Within ML-DFT (LDA), a (100)-oriented surface of MnGe7 (P-43m) is found to have a work function of 4.76 eV.
Within ML-DFT-r2SCAN, melt-quenched amorphous Hf–Ta–O–N (24.9 at.% Hf, 11.7 at.% Ta, 31.7 at.% O and 31.7 at.% N) (remark: a learned potential made the glass) is found to have a static dielectric constant of 25.5.
amorphous Zr44Al23Na23B10 oxide was studied in ML-r²SCAN+rVV10 (remark: a learned potential made the glass), where its density equals 4.04 g/cm³.
Within ML-DFT-HSE06, Li3AlGa2Cl12 (P-1) is found to have an electronic permittivity of 2.67.
amorphous Sb57Al24Sr19 oxynitride with 13% N was studied in ML-DFT-r2SCAN (remark: a learned potential made the glass), where its estimated gap with tail states equals 2.57 eV.
Na2Cd3GeO6 (C2/m) was studied in ML-r²SCANh, where its formation energy equals -1.53 eV/atom.
Lu3In2Gd3O12 (Ia-3d) was studied in ML-DFT-r2SCAN, where its mean lattice thermal conductivity with one isotope of each element at 300 K by the Boltzmann equation in r2SCAN equals 2.53 W/(m K).
melt-quenched amorphous Al–La–B–O–N (26.4 at.% Al, 12.4 at.% La, 2.5 at.% B, 52.9 at.% O and 5.9 at.% N) was studied in ML-r²SCAN+rVV10 (remark: a learned potential made the glass), where its density equals 4.28 g/cm³.
Within ML-DFT-r2SCAN, crystalline Ti3Ru on amorphous HfO2 (remark: a learned potential made the glass; this method failed a lab check) is found to have an effective work function of 3.71 eV.
Within ML-DFT-r2SCAN, Zr3Zn16Cu3PtRh4 (P-62m) is found to have a formation energy of -0.37 eV/atom.
Within ML-r²SCAN+rVV10, melt-quenched amorphous Si–Ti–O (21 at.% Si, 12.3 at.% Ti and 66.7 at.% O) (remark: a learned potential made the glass) is found to have a density of 2.64 g/cm³.
Ag vacancy hopping in Ti2Fe10Ag3S15 (Cmce) (ion charge: 1, path: the easiest) was studied in ML-HSE06 on a learned potential's paths, where its migration barrier equals 0.58 eV.
Within an ML model of the study of a defect (r²SCAN, against HSE06's band edges), Al_{B} in MgB7 (Imma) (remark: further charges may be stable) is found to have a defect's formation energy in mid-gap, under the growth that favours it of 3.55 eV.
Ba2MnF7 (P2_1) was studied in ML-DFT-HSE06, where its electronic permittivity equals 2.39.
Within ML-r²SCAN with HSE06 band edges, Cr on Mg's site in MgH2 (Pnma) (remark: further charges may be stable) is found to have a transition level above valence band (+1/0) of 2.20 eV.
Sm on SiGe(110) was studied in ML-r²SCAN with HSE06 band edges (remark: this method failed a lab check; 4f levels left out), where its electron barrier equals 0.63 eV.
Within ML-HSE06 + spin-orbit coupling, the GaSb0.875P0.125/InAs interface (substrate: GaSb(001)) (remark: this method failed a lab check) is found to have an electron barrier from the first layer into the second of -0.79 eV.
Within ML-r²SCAN+rVV10, the litharge-type SnO(001)/Au(111) interface (remark: this method failed a lab check) is found to have a work of separation of 1.11 J/m².
Within ML-r²SCAN+rVV10, amorphous Ni34Si22Ta23Al21 oxide (remark: a learned potential made the glass) is found to have a Young's modulus of 95 GPa.
The (01-13) surface of V2W7 (P-3m1) was studied in ML-DFT-r2SCAN, where its surface energy equals 3.57 J/m2.
the In0.375Ga0.625As/Al0.75Ga0.25As interface (substrate: InAs(001)) was studied in ML-HSE06 + spin-orbit coupling (remark: this method failed a lab check), where its hole barrier from the first layer into the second equals 0.27 eV.
Within ML-DFT-r2SCAN, DyYCd2P2O2 (Cmc2_1) is found to have a static dielectric constant of 22.7.
Within ML-DFT-r2SCAN, MgZr9In2 (P4/mmm) is found to have a formation energy of -0.15 eV/atom.
The (001) surface of MgO (P21/m) (from the bulk band edges) was studied in ML-DFT-HSE06, where its ionization potential equals 6.15 eV.